{"formula": "crystalline Ta3WC4 on amorphous SiO2", "xc": "ML-DFT (r2SCAN)", "remark": "a learned potential made the glass; this method failed a lab check", "effective work function [eV]": 4.1}
{"formula": "Ir (iridium)", "sg": "P4_132, no. 213", "case": "Sr as a dilute alloying solute", "xc": "ML-DFT (r2SCAN)", "heat of solution from its element [eV]": 3.7}
{"formula": "Y3Ga5O12 (yttrium gallium garnet)", "sg": "Ia-3d, no. 230", "case": "substitutional tin on the gallium site", "xc": "an ML model of the study of a defect (r²SCAN, against HSE06's band edges)", "remark": "further charges may be stable", "defect's formation energy in mid-gap, under the growth that favours it [eV]": -0.5}
{"formula": "monolayer SnSe2 on NiTe2", "xc": "ML-r²SCAN+rVV10", "unrelaxed work of separation [J/m²]": 0.3}
{"formula": "monolayer BiOBr on Nb(110)", "xc": "ML-r²SCAN+rVV10", "unrelaxed work of separation [J/m²]": 0.7}
{"formula": "Cu2ReBr6", "sg": "P2_1/c, no. 14", "xc": "ML-r²SCAN+rVV10", "energy of formation [eV/atom]": -0.4}
{"formula": "I4/mmm Pa(110) on Pnma SrCaSi(100)", "xc": "ML-r²SCAN+rVV10", "remark": "this method failed a lab check", "work of separation [J/m²]": 1.1}
{"formula": "NiV2O6", "sg": "C2/c", "case": "neutral O vacancy, O-rich", "xc": "ML-r²SCAN+U", "defect formation energy [eV]": 3.7}
{"formula": "V(AsO4)F", "sg": "P4_1, no. 76", "xc": "ML-r²SCAN+U", "hole mass [m_e]": 19}
{"formula": "amorphous Sr49La32Ni19 oxide", "xc": "ML-r²SCAN+rVV10", "remark": "a learned potential made the glass", "formation energy [eV/atom]": -3.0}
{"formula": "junction between AlAs and GaAs1−xSbx (x = 0.5625) on GaAs(001)", "xc": "ML-HSE06 + SOC", "remark": "this method failed a lab check", "electron barrier from the first layer into the second [eV]": 0.1}
{"formula": "(110) CsAu3Sb3 surface", "sg": "Pm-3n, no. 223", "xc": "ML-r²SCAN+rVV10", "work function [eV]": 3.6}
{"formula": "amorphous tantalum germanium gallium oxide (Ge/(Ta+Ge+Ga) = 0.14, Ga/(Ta+Ge+Ga) = 0.1)", "xc": "ML-r²SCAN+rVV10", "remark": "a learned potential made the glass", "density [g/cm³]": 6.8}
{"formula": "Pt5Cu6Zn", "sg": "Immm, no. 71", "xc": "ML-DFT (r2SCAN)", "plasma frequency [eV]": 5.6}
{"formula": "Bi2Mg6Al3SbTe6", "sg": "P31m, no. 157", "xc": "ML-G0W0 with spin-orbit coupling", "predicted band gap [eV]": 1.7}
{"formula": "Mo5Cu4Zr10Se20", "sg": "C2/m, no. 12", "xc": "ML-DFT (r2SCAN)", "predicted band gap [eV]": 0.0}